Predictions of a model fitted to DFT for real and hypothetical materials.

We ran ML-r2SCAN+rVV10 on a film of V3Sb(110) on yttrium fluoride (101) (remark: this method failed a lab check) and found that its ideal work of separation (W_sep) is 1.40 J m-2.

We ran ML-r2SCAN meta-GGA on monoclinic SrNdInO4 in No. 14 and found that its hole effective mass mh* is 1.81 m_0.

We ran ML-r2SCAN+rVV10 on orthorhombic SrYGa3O7 in No. 35 and found that its effective mass of electrons is 0.40 m_0.

When CuFeF6 in R-3 (at 300 K) is calculated with ML-r2SCAN+U, the lattice thermal conductivity κl in the absence of isotopic disorder is 10.0 W/m-K.